* Hg(NH₂)I (space group No. 51), at 300 K: ML-r2SCAN+rVV10 anharmonic phonon linewidth as a percentage of phonon frequency (weighted by heat capacity) 7.11